Surrogate-model predictions

surrogate r2SCAN+rVV10 gives monoclinic vanadium pentoxide (001) on a tetragonal zirconia(001) substrate an ideal work of separation (W$_{sep}$) of 0.5 J/m².